Surrogate-model predictions

Crystal	Method	Remark	Work of separation [J/m²]
β-Ta2N (11-2-1)/hexagonal PdTe (10-10)	ML-estimated r²SCAN+rVV10	-	2.27
AlB2-type YbSi2 (11-20)/cubic Na2Se (111)	ML-estimated r²SCAN+rVV10	this method failed a lab check: work of separation	0.57
cubic PrB6 (111)/α-W (111)	ML-estimated r²SCAN+rVV10	-	3.24
bcc Li (110)/cubic Ca (110)	ML-estimated r²SCAN+rVV10	-	1.01
I4/mmm TaNi2(110) on F-43m CdTe(111)A	ML-estimated r²SCAN+rVV10	this method failed a lab check: work of separation	1.67
hexagonal SrAgP (10-10)/tetragonal LaCuOSe (100)	ML-estimated r²SCAN+rVV10	-	0.72
Imma BaAg2(011) on P212121 BeO2H2(011)	ML-estimated r²SCAN+rVV10	this method failed a lab check: work of separation	0.6
cubic LaRh2 (110)/cubic GaP (110)	ML-estimated r²SCAN+rVV10	this method failed a lab check: work of separation	2.48
Fm-3m Co2MnGe(110) on Cmce CoGe2(111)	ML-estimated r²SCAN+rVV10	-	2.96
cubic Laves phase ScNi2 (111)/orthorhombic BaPd (010)	ML-estimated r²SCAN+rVV10	-	1.77
orthorhombic Nb3B4 (101)/hexagonal Co (10-10)	ML-estimated r²SCAN+rVV10	-	4.14
Pm-3m HoRh(110) on P-6m2 ZrTe(10-10)	ML-estimated r²SCAN+rVV10	-	1.55